Estimates from a network trained on simulations.

ML-r2SCAN+rVV10 with HSE06 band edges run on YAgTe2 [P-421m, #113], N_Te defect (remark: further charges may be stable) finished: (-1/0) defect level above the top of the valence band = 0.00 eV
ML-HSE06 run on Cu2InAlTe4 [I-4, #82], Mg_In defect (remark: further charges may be stable) finished: (-1/0) defect level above the top of the valence band = 0.04 eV
ML-HSE06 run on SrSeO4 [Cmcm, #63], N_O defect (remark: further charges may be stable) finished: (-1/0) defect level above the top of the valence band = 3.16 eV
ML-HSE06 run on Ca3O2(SO4) [Cmc21, #36], V_Ca defect (remark: further charges may be stable) finished: (-1/0) defect level above the top of the valence band = 1.14 eV
ML-r2SCAN with HSE06 band edges run on Mg3SeS2 [Immm, #71], N_Se defect (remark: further charges may be stable) finished: (-1/0) defect level above the top of the valence band = 0.49 eV
ML-DD-RSH-CAM run on Ge4Se3O [P-1, #2], V_Se defect (remark: further charges may be stable) finished: (-1/0) defect level above the top of the valence band = 1.00 eV
ML-r2SCAN+rVV10 with HSE06 band edges run on Ga2TeS2 [Cc], F on S's site (remark: further charges may be stable) finished: (-1/0) defect level above the top of the valence band = 1.51 eV
ML-r2SCAN with HSE06 band edges run on Li2ZnTi3O8 [P213, #198], V_O defect (remark: further charges may be stable) finished: (-1/0) defect level above the top of the valence band = 4.23 eV
ML-DD-RSH-CAM run on Tl4Bi2S5 [Pnma, #62], N_S defect (remark: further charges may be stable) finished: (-1/0) defect level above the top of the valence band = 0.14 eV
ML-r2SCAN+rVV10 with HSE06 band edges run on Sr6Sb2AsP [P21/c, #14], Mg_Sb defect (remark: further charges may be stable) finished: (-1/0) defect level above the top of the valence band = 1.10 eV
ML-r2SCAN with HSE06 band edges run on CaSi(BO3)2 [R-3], Sb on Si's site (remark: further charges may be stable) finished: (-1/0) defect level above the top of the valence band = 4.82 eV
ML-HSE06 run on NaIn3Se3 [Pnnm, #58], Gd_Na defect (remark: further charges may be stable; 4f levels left out) finished: (-1/0) defect level above the top of the valence band = 1.55 eV
ML-r2SCAN with HSE06 band edges run on Mg3V2O8 [R-3m, #166], C_O defect (remark: further charges may be stable) finished: (-1/0) defect level above the top of the valence band = 3.59 eV
ML-HSE06 run on Nb4Ge6Sb6O13 [Pc, #7], C_O defect (remark: further charges may be stable) finished: (-1/0) defect level above the top of the valence band = 0.11 eV
ML-DD-RSH-CAM run on GaNbO4 [C2/m, #12], H_i defect (remark: further charges may be stable) finished: (-1/0) defect level above the top of the valence band = 5.77 eV
ML-r2SCAN with HSE06 band edges run on CaZn2As2 [P-3m1], Li on Zn's site (remark: further charges may be stable) finished: (-1/0) defect level above the top of the valence band = 0.01 eV
ML-r2SCAN with HSE06 band edges run on ordered Ga0.75Al0.25N [Cm, #8], Ti_Al defect (remark: further charges may be stable) finished: (-1/0) defect level above the top of the valence band = 3.99 eV
ML-DD-RSH-CAM run on laurionite-type Ba(OH)I, Cl_O defect (remark: further charges may be stable) finished: (-1/0) defect level above the top of the valence band = 4.15 eV
ML-r2SCAN with HSE06 band edges run on LiBeN [P21/c, #14], Ir_Li defect (remark: further charges may be stable) finished: (-1/0) defect level above the top of the valence band = 2.93 eV
ML-HSE06 run on Ag2CdSnTe2Se2 [C2], Se vacancy (remark: further charges may be stable) finished: (-1/0) defect level above the top of the valence band = 0.72 eV
ML-r2SCAN with HSE06 band edges run on MnZn4Cu4S8 [R3c, #161], V_Cu defect (remark: further charges may be stable) finished: (-1/0) defect level above the top of the valence band = 0.10 eV
ML-HSE06 run on orthorhombic AgGaS2, Co_Ga defect (remark: further charges may be stable) finished: (-1/0) defect level above the top of the valence band = 0.46 eV
ML-r2SCAN with HSE06 band edges run on Na8Mg4SiGe3Se16 [P-1], Al on Si's site (remark: further charges may be stable) finished: (-1/0) defect level above the top of the valence band = 0.74 eV
ML-HSE06 run on SrMgP3O2N5 [P21/c, #14], Mn_Mg defect (remark: further charges may be stable) finished: (-1/0) defect level above the top of the valence band = 5.14 eV
ML-r2SCAN with HSE06 band edges run on MgZn2Se3 [Cc, #9], Fe_Mg defect (remark: further charges may be stable) finished: (-1/0) defect level above the top of the valence band = 2.80 eV
ML-HSE06 run on Cu3NbSe2S2 [Cmm2], Cu on Nb's site (remark: further charges may be stable) finished: (-1/0) defect level above the top of the valence band = 0.71 eV
ML-HSE06 run on Te2O3F2 [P-1, #2], Sb_Te defect (remark: further charges may be stable) finished: (-1/0) defect level above the top of the valence band = 1.36 eV
ML-r2SCAN with HSE06 band edges run on BaGeTeO6 [P312], interstitial O (remark: further charges may be stable) finished: (-1/0) defect level above the top of the valence band = 3.62 eV
ML-HSE06 run on Ca6Sb2AsP [P21/c, #14], Ga_Sb defect (remark: further charges may be stable) finished: (-1/0) defect level above the top of the valence band = 0.87 eV
ML-HSE06 run on Ge(SO3)2 [P21/c, #14], N_O defect (remark: further charges may be stable) finished: (-1/0) defect level above the top of the valence band = 2.76 eV
ML-r2SCAN with HSE06 band edges run on walstromite (BaCa2Si3O9), Al_Si defect (remark: further charges may be stable) finished: (-1/0) defect level above the top of the valence band = 1.40 eV
ML-HSE06 run on Rb2Po3 [Pnma, #62], Sb_Po defect (remark: further charges may be stable) finished: (-1/0) defect level above the top of the valence band = 0.75 eV